Estimates for ideal, clean interfaces

[ML-estimated r2SCAN+rVV10] molybdite-structured MoO₃(100)–Ti(0001) interface (remark: this method failed a lab check: a work of adhesion's change between two substrates): work of interfacial separation per unit area = 4.89 J/m²
[ML-estimated r2SCAN+rVV10] Mo₃Ga(110)/K₂Te(110) junction (remark: this method failed a lab check: work of separation): interface separation energy = 1.1 J/m²
[ML-estimated r2SCAN+rVV10] matlockite-structured BiOCl(001)–Hf(0001) interface (remark: this method failed a lab check: a work of adhesion's change between two substrates): work of interfacial separation per unit area = 1.76 J/m²
[ML-estimated r2SCAN+rVV10] ZrNi₃(0001)/trigonal La₂O₃(0001) junction (remark: this method failed a lab check: work of separation): interface separation energy = 1.69 J/m²
[ML-estimated r2SCAN+rVV10] ZrN(100)/Zr₉S₂(001) junction: interface separation energy = 2.65 J/m²
[ML-estimated r2SCAN+rVV10] P63/mmc Ta3AlC2(0001) on Pm-3n Nb3Sn(110): interface separation energy = 4.66 J/m²
[ML-estimated r2SCAN+rVV10] P63/m AcCl3(10-10) on P4/nmm BaHCl(001): interface separation energy = 0.27 J/m²
[ML-estimated r2SCAN+rVV10] Lu(10-11)/YVO₄(100) junction (remark: this method failed a lab check: work of separation): interface separation energy = 2.6 J/m²
[ML-estimated r2SCAN+rVV10] DyH₂(111)/Cu₂SnTe₃(101) junction: interface separation energy = 1.21 J/m²
[ML-estimated r2SCAN+rVV10] FeCo(110)/ScSi(111) junction: interface separation energy = 3.3 J/m²
[ML-estimated r2SCAN+rVV10] ThN(100)/Ta₃S₂(010) junction: interface separation energy = 1.53 J/m²
[ML-estimated r2SCAN+rVV10] FeB-structured ZrSi(111)–Re(0001) interface (remark: this method has passed no lab check, and failed one on pairs that react): work of interfacial separation per unit area = 3.82 J/m²
[ML-estimated r2SCAN+rVV10] N-terminated ε-Fe2N-structured Ta₂N(0001)–TiAl(101) interface (remark: this method has passed no lab check, and failed one on pairs that react): work of interfacial separation per unit area = 3.73 J/m²
[ML-estimated r2SCAN+rVV10] Cu(111)/Li₂Te(111) junction (remark: this method failed a lab check: work of separation): interface separation energy = 0.8 J/m²
[ML-estimated r2SCAN+rVV10] Hf₃Te₂(001)/Tm(0001) junction: interface separation energy = 1.68 J/m²
[ML-estimated r2SCAN+rVV10] Ti₃SiC₂(0001)/NdZn(111) junction: interface separation energy = 3.51 J/m²
[ML-estimated r2SCAN+rVV10] Pnnm RuAs2(010) on Pbcm TlF(100): interface separation energy = 0.36 J/m²
[ML-estimated r2SCAN+rVV10] P63/mcm Y5Ge3(10-10) on Fddd TiSi2(010): interface separation energy = 2.39 J/m²
[ML-estimated r2SCAN+rVV10] YAlO₃(100)/CdF₂(110) junction: interface separation energy = 1.71 J/m²
[ML-estimated r2SCAN+rVV10] Fe(110)/ZrNi₃(10-11) junction: interface separation energy = 4.25 J/m²
[ML-estimated r2SCAN+rVV10] La₂SiO₅(010)/ZnV₂O₆(10-1) junction: interface separation energy = 0.9 J/m²
[ML-estimated r2SCAN+rVV10] BiOBr(001)/CdTe(110) junction: interface separation energy = 0.17 J/m²
[ML-estimated r2SCAN+rVV10] W₅Si₃(100)/BAs(110) junction (remark: this method failed a lab check: work of separation): interface separation energy = 1.86 J/m²
[ML-estimated r2SCAN+rVV10] MnAl(001)/Sc₃InN(111) junction: interface separation energy = 2.89 J/m²
[ML-estimated r2SCAN+rVV10] Fm-3m Al(111) on I4mm Pb2ZrTiO6(110) [perovskite (100)] (remark: this method failed a lab check: work of separation): interface separation energy = 1.19 J/m²
[ML-estimated r2SCAN+rVV10] Pt(100)/AgInSe₂(103) junction (remark: this method failed a lab check: work of separation): interface separation energy = 2.31 J/m²
[ML-estimated r2SCAN+rVV10] PrPt₂(100)/Si(100) junction (remark: this method failed a lab check: work of separation): interface separation energy = 3.5 J/m²
[ML-estimated r2SCAN+rVV10] Cs(100)/Fe₃Al₂Si₃(001) junction (remark: this method failed a lab check: work of separation): interface separation energy = 1.25 J/m²
[ML-estimated r2SCAN+rVV10] Ca(111)/Ba₃Nb₂O₈(0001) junction (remark: this method failed a lab check: work of separation): interface separation energy = 0.62 J/m²
[ML-estimated r2SCAN+rVV10] MnPt(110)/Cr₂AlC(0001) junction: interface separation energy = 4.84 J/m²
[ML-estimated r2SCAN+rVV10] CoAl(110) on MoN(10−10) (δ-MoN structure) (remark: this method has passed no lab check, and failed one on pairs that react): work of interfacial separation per unit area = 3.01 J/m²
[ML-estimated r2SCAN+rVV10] YB₂(10-11)/YAg(111) junction: interface separation energy = 2.13 J/m²